Surrogate-model predictions

crystal  theory  work of separation [J/m²]
P42/m PdS(001) on Fm-3m SrSe(100)  ML-estimated r²SCAN+rVV10  0.86
Fm-3m Cu(100) on P213 PtAl(111)  ML-estimated r²SCAN+rVV10  3.24